Estimates, from a fitted model

# ML-estimated room-temperature thermal conductivity [W m⁻¹ K⁻¹]; ML-estimated Debye temperature θ_D [K]; ML-estimated modulus of elasticity [GPa]; ML-estimated volume per atom [Å³ per atom]
Ca0.95Mg0.05CO3: 2.4 502 90 11.70
AlZnAs2F15: 1.7 282 37 13.08
Si₀.₈₂Pb₀.₁₈: 11 349 100 22.5
In₁.₈₆Ga₀.₁₄HgSe₄: 1.1 174 43 27.8
Ti₀.₇V₀.₃S₃: 2.0 293 49 19.52
Cu₃NbS₃.₆₄Se₀.₃₆: 3.0 289 64 20.4
K₂ZrMoS₆: 1.2 234 37 24.8
YH₀.₄₁O₁.₅₉: 3.8 472 170 12.32
Zr3As4: 3.5 338 150 19.24
Ba₃Ga₆CuGe₃Se₁₉: 0.57 213 50 26.4
K₄S₄Si: 1.0 229 23 28.1
Sr₂CaIn₂As₄: 1.3 235 67 26.9
Ba2CoO3: 1.6 292 80 17.85
Zr₀.₈₄Hf₀.₂₈Ir₀.₉₈Sb₀.₉: 5.8 279 190 20.3
tetragonal LuNbSb (I4/mmm): 12 223 120 22.5
GaSnTe₃: 0.74 165 36 31.8